Estimates from a network trained on simulations (not simulated directly):

ML-r2SCAN+rVV10 gives potassium hexachloroplumbate in P21/c an estimated direct gap Eg,dir with spin-orbit coupling included of 1.98 eV.

ML-HSE06 hybrid DFT gives Cs2TlCl3 in Immm an estimated direct gap Eg,dir with spin-orbit coupling included of 4.54 eV.

ML-r2SCAN+rVV10 gives HfHSeI in R3m an estimated direct gap Eg,dir with spin-orbit coupling included of 2.24 eV.

ML-HSE06 hybrid DFT gives Ca2ErNbO6 in P4mm (remark: 4f levels left out) an estimated direct gap Eg,dir with spin-orbit coupling included of 4.55 eV.

ML-HSE06 hybrid DFT predicts that Ag3Mg2SbO6 in R-3c has an estimated direct gap Eg,dir with spin-orbit coupling included of 2.79 eV.

ML-r2SCAN+rVV10 gives Mn3SiSe5 in P2221 an estimated direct gap Eg,dir with spin-orbit coupling included of 1.30 eV.

ML-HSE06 hybrid DFT gives Ce2HoBr7 in Cmc21 (remark: 4f levels left out) an estimated direct gap Eg,dir with spin-orbit coupling included of 2.81 eV.

ML-r2SCAN meta-GGA gives Li2BaOsTe6 in R-3 an estimated direct gap Eg,dir with spin-orbit coupling included of 0.65 eV.

ML-HSE06 hybrid DFT predicts that Fr2ZrHOF5 in P-1 has an estimated direct gap Eg,dir with spin-orbit coupling included of 7.38 eV.

ML-HSE06 hybrid DFT gives Zr3Cr3Te4H3I10 in R3m an estimated direct gap Eg,dir with spin-orbit coupling included of 1.18 eV.

ML-HSE06 hybrid DFT predicts that RbTiHF6 in P1 has an estimated direct gap Eg,dir with spin-orbit coupling included of 6.93 eV.

ML-HSE06 hybrid DFT predicts that La2TaCo3Te2O7 in P-43n has an estimated direct gap Eg,dir with spin-orbit coupling included of 1.70 eV.

ML-HSE06 hybrid DFT gives TmBi2O4Cl in P4/mmm (remark: 4f levels left out) an estimated direct gap Eg,dir with spin-orbit coupling included of 2.72 eV.

ML-r2SCAN+rVV10 predicts that FrLiMgPo2 in I-4m2 has an estimated direct gap Eg,dir with spin-orbit coupling included of 1.26 eV.

ML-r2SCAN+rVV10 predicts that potassium triiodide in Pnma has an estimated direct gap Eg,dir with spin-orbit coupling included of 1.84 eV.

ML-HSE06 hybrid DFT gives CsTlSiS3 in C2/m an estimated direct gap Eg,dir with spin-orbit coupling included of 3.36 eV.

ML-HSE06 hybrid DFT gives CeHf2N4 in Cmcm an estimated direct gap Eg,dir with spin-orbit coupling included of 0.85 eV.

ML-r2SCAN+rVV10 predicts that As4SiSe7 in P-3m1 has an estimated direct gap Eg,dir with spin-orbit coupling included of 0.41 eV.

ML-HSE06 hybrid DFT gives Rb4HgSb2 in R-3m an estimated direct gap Eg,dir with spin-orbit coupling included of 1.34 eV.

ML-HSE06 hybrid DFT predicts that Sr2LuSbO6 in R-3 has an estimated direct gap Eg,dir with spin-orbit coupling included of 5.61 eV.

ML-HSE06 hybrid DFT gives gold(III) bromide in P-1 an estimated direct gap Eg,dir with spin-orbit coupling included of 1.70 eV.

ML-r2SCAN+rVV10 gives Ga6SnTe10 in C2 an estimated direct gap Eg,dir with spin-orbit coupling included of 1.05 eV.

ML-r2SCAN+rVV10 gives HfTl8Br6F6 in P21 an estimated direct gap Eg,dir with spin-orbit coupling included of 3.10 eV.

ML-r2SCAN meta-GGA predicts that Mg2Sn2As3P in C2 has an estimated direct gap Eg,dir with spin-orbit coupling included of 1.11 eV.